| crystal | space group | case | functional | remark | result |
|---|---|---|---|---|---|
| bilayer Pb3I2Te6 | - | - | ML-r2SCAN+rVV10 | this method failed a lab check | work of separation W_sep 0.311 J m-2 |
| Fm-3m VH2(111) on P63/mmc Tb(0001), fit 4 | - | - | ML-r2SCAN+rVV10 | this method failed a lab check | W_sep 2.68 J m-2 |
| LaLu0.5Sc0.5O3/BiSc0.75Al0.25O3 heterojunction, coherently strained to (001)-oriented AgNbO3 | - | - | an ML model of a dielectric-dependent hybrid + spin-orbit coupling | this method failed a lab check | barrier height for electrons going from LaSc0.5Lu0.5O3 to BiAl0.25Sc0.75O3 -2.38 eV |
| Li2ZnGa2S5 | Cmce | - | ML-r²SCAN | - | G 23.3 GPa |
| Y2Ti4Si3N3 | C2/c | - | ML-GGA-PBEsol | - | G 106 GPa |
| RbTlTe | P1 | - | ML-r2SCAN+rVV10 | - | predicted E_gap 1.44 eV |
| LuSi2NbO7 | C2 | - | ML-r2SCAN+U and HSE06 | - | electronic dielectric constant 3.58 |
| non-crystalline Al0.5Ge0.35Ti0.15O1.75 | - | - | ML-r²SCAN | a learned potential made the glass | static dielectric constant ε_0 9.8 |
| NaAlHf3O8 | P-1 | - | ML-r²SCAN | without LO-TO splitting | top zone-centre optical mode 841 cm⁻¹ |
| monolayer WSi2N4 on TaN(110) | - | - | ML-r2SCAN+rVV10 with HSE06 band edges | this method failed a lab check | n-type Schottky barrier height 0.46 eV |
| film of Rh(110) on Bi2TeO6(111) | - | - | ML-r2SCAN+rVV10 with HSE06 band edges | this method failed a lab check | n-type Schottky barrier height 0.43 eV |
| Ti2InO4 | R-3m | - | ML-HSE | - | predicted E_gap 0.00 eV |
| a-Mo0.78Pd0.22 | - | - | ML-r²SCAN | a learned potential made the glass | energy of formation 0.29 eV per atom |
| Rh5Zn2Sb | I4/mmm | - | ML-r²SCAN | - | E_f -0.33 eV per atom |
| β-AlGa0.5In0.5O3/β-Al1.25In0.5Ga0.25O3 heterojunction, coherently strained to (001)-oriented β-Al0.25Ga1.75O3 | - | - | an ML model of a dielectric-dependent hybrid + spin-orbit coupling | this method failed a lab check | barrier height for electrons going from β-AlIn0.5Ga0.5O3 to β-Al1.25In0.5Ga0.25O3 0.33 eV |
| film of Ta2B(101) on XeF2(101) | - | - | ML-r2SCAN+rVV10 with HSE06 band edges | this method failed a lab check | n-type Schottky barrier height 1.06 eV |
| Hg3CdTe4 | I-42m | - | ML-r²SCAN | - | bulk modulus B 40.5 GPa |
| TaBiWO$_{x}$ glass (Ta:Bi:W = 51:32:17) | - | - | ML-r²SCAN | a learned potential made the glass | static dielectric constant ε_0 20.8 |
| non-crystalline SiGeOxNy (Si:Ge = 90:10, O:N = 72:28) | - | - | ML-r²SCAN | a learned potential made the glass | static dielectric constant ε_0 5.26 |
| Y2Ca3Ni2 | Cmmm | - | ML-r²SCAN | - | G 16.2 GPa |
| TlYP2Se6(100) slab | P21 | - | ML-r²SCAN | - | valence band maximum below the vacuum level 5.69 eV |
| film of Sc2C(0001) on cubic La2O3(110) | - | - | ML-r2SCAN+rVV10 with HSE06 band edges | this method failed a lab check | n-type Schottky barrier height 0.67 eV |
| CaYCuTeSe2 | Cmcm | substitutional Nd impurity at the Ca site (NdCa) | ML-r2SCAN+rVV10 with HSE06 band edges | further charges may be stable; 4f levels left out | E(0/+) - E_VBM 1.35 eV |
| LaCuGe3 | Cmmm | - | ML-r²SCAN | - | E_f -0.49 eV per atom |